Calculated results with some random noise added

With approximate DFT (r2SCAN), we obtain for migration of the Pd interstitial in anatase TiO2 (charge state +2) a migration energy (Em) for three-dimensional transport of 1.46 eV.
With approximate DFT (r2SCAN), we obtain for migration of the Ru interstitial in 4H-SiC (charge state 0) a (0 0 1) in-plane migration barrier of 1 eV.
Calculations on the As_Si–H_i complex in quartz (SiO2) (No. 154) with approximate hybrid DFT (HSE06) yield an Eb ((As_Si–H_i)^0 formed from As_Si^- + H_i^+, > 0 is attractive) of 3.23 eV.
With approximate hybrid DFT (HSE06), we obtain for the Cd_Ga–F_i complex in GaN (remark: Cd_Ga–F_i can rearrange into a lower defect; F_i can rearrange into a lower defect) an Eb (Fermi energy at the conduction band edge, > 0 is attractive) of -0.62 eV.